Machine-learning estimates, not calculations

crystal, theory, remark, separation work [J m⁻²]
Fm-3m Rh2P(110) on P-62m TaN(11-20), estimated r2SCAN+rVV10, -, 1.9
tetragonal TiAl₃(112) with a cubic ScPt₃(111) overlayer, estimated r2SCAN+rVV10, -, 4.39
rhombohedral NaLuS₂(0001) with a tetragonal Ti₅Si₄(100) overlayer, estimated r2SCAN+rVV10, this method failed a lab check: work of separation, 0.67
hexagonal NbN(101̄2) with a cubic SrHg(110) overlayer, estimated r2SCAN+rVV10, -, 2.74